Rb2Ga2Se3 in P2/c, interstitial Se, under the most favorable growth conditions for the defect by ML-r2SCAN with HSE06 band edges (remark: further charges may be stable) => formation energy with Fermi level in mid gap 0.91 eV
Na2AsSe2S in P21/c, Ho at the Na position by an ML model of the study of a defect (r2SCAN+rVV10, against HSE06's band edges) (remark: further charges may be stable) => defect's formation energy in mid-gap, under the growth that favours it 1.87 eV
Sr3SnTe4 in P4/mmm, vacant Sn site, under the most favorable growth conditions for the defect by ML-r2SCAN with HSE06 band edges (remark: further charges may be stable) => formation energy with Fermi level in mid gap -0.09 eV
YN in Fm-3m, S on N's site, in the growth that favours it most by ML-r2SCAN with HSE06 band edges (remark: further charges may be stable) => formation energy with Fermi level in mid gap -0.15 eV
AgBi2CuO2Se2 in P-4m2, C interstitial by an ML model of the study of a defect (r2SCAN, against HSE06's band edges) (remark: further charges may be stable) => defect's formation energy in mid-gap, under the growth that favours it 4.41 eV
MgSiO3 in C2/c, Al on Si's site, in the growth that favours it most by ML-r2SCAN with HSE06 band edges (remark: further charges may be stable) => formation energy with Fermi level in mid gap 0.23 eV
Mg(ClO4)2 in P21/c, vacant Cl site, under the most favorable growth conditions for the defect by ML-r2SCAN with HSE06 band edges (remark: further charges may be stable) => formation energy with Fermi level in mid gap 4.46 eV
Ca6HfO8 in Fm-3m, H interstitial, under the most favorable growth conditions for the defect by ML-r2SCAN with HSE06 band edges (remark: further charges may be stable) => formation energy with Fermi level in mid gap 0.87 eV